Wherever a method is named below, the value is a machine-learned estimate of what it would give, not a calculation or measurement. Some random noise has been added.

System: a single Ge vacancy paired with Pt at a site normally held by Ge at nearest-neighbour distance in SiGe; functional: estimated HSE06; binding energy (separated minus paired, all defects neutral): 1.9 eV.
With the estimated HSE06 functional, the pair binding energy for a defect pair in germanium with Zr on the Ge sublattice next to substitutional Ca on the Ge site (remark: all defects neutral) works out to about 2.4 eV.
The estimated HSE06 result for the binding energy (neutral pair relative to its separate neutral parts, positive if bound) of substitutional Hf as a nearest neighbour of an extra H atom between lattice sites in silicon is 1.09 eV.
The predicted capture energy (drop in energy on adding one neutral interstitial to the neutral cluster) for a monovacancy with four Ge substituted in its first shell in Si after capturing the C_i defect, using estimated HSE06, is 5.48 eV.
Applied to the nearest-neighbour pair of O on the Ge sublattice and Y on the Si sublattice in SiGe, estimated HSE06 gives the pair binding energy (energy of the isolated neutral defects minus that of the neutral pair) as about 3.4 eV.
The neutral-interstitial binding energy obtained with estimated HSE06 for an interstitial Mo atom attached to the vacancy-dopant cluster SeV in silicon is 2.70 eV.
In this work, the neutral-interstitial binding energy for the defect in Ge (Fd-3m) made by adding an extra Mo atom between lattice sites to a vacancy decorated with one B on adjacent substitutional sites at the estimated HSE06 level is 3.9 eV.
For an extra vanadium atom between lattice sites held at a complex of one vacancy and two Se on adjoining lattice sites in germanium, estimated HSE06 gives the sequential binding energy (energy with which the preformed neutral cluster holds one further neutral interstitial) as about 2.2 eV.
The estimated HSE06 result for the defect-pair binding energy of the nearest-neighbour pair of interstitial Nb and one B atom in place of a host Ge atom in SiGe, ordered as zinc blende (the real alloy is random) (remark: all defects neutral) is 1.2 eV.
The estimated HSE06 functional places the total binding energy for a monovacancy with three Ga and one N substituted in its first shell in silicon (remark: all defects neutral) at 6.0 eV.
The estimated HSE06 result for the total binding energy of a vacant site bordered by one Ga and three Zn in substitutional positions in Si (remark: all defects neutral) is about 6.2 eV.
Evaluating the complex binding energy (sum of the two neutral formation energies minus that of the neutral pair) for Nb at a site normally held by Ge directly beside W on the Si sublattice in SiGe with estimated HSE06 gives 1.9 eV.
Estimated HSE06 | the first-neighbour pair formed by one Cl atom in an interstitial position and the Ru_Si substitutional defect in Si (Fd-3m) | neutral-pair binding energy | 0.31 eV
With the estimated HSE06 functional, the defect-pair binding energy (all species neutral, positive for attraction) for the first-neighbour pair formed by Re on the Si sublattice and P at a site normally held by Ge in SiGe (F-43m) works out to 1.9 eV.
For Ge (Fd-3m) containing the S_i defect attached to a monovacancy with three S substituted in its first shell, the capture energy (drop in energy on adding one neutral interstitial to the neutral cluster) expected from estimated HSE06 is 2.04 eV.
In the case of a pair of adjacent defects in SiGe, ordered as zinc blende (the real alloy is random) comprising C substituting for Ge and one O atom in an interstitial position, the neutral binding energy (referenced to the two isolated neutral defects, positive if pairing is favoured) from estimated HSE06 is about 0.58 eV.
